hexagonal Zr-Rh-Mg compound ZrRhMg (space group P-62c) by ML-r²SCAN => interband ε2 (5 eV) 7.65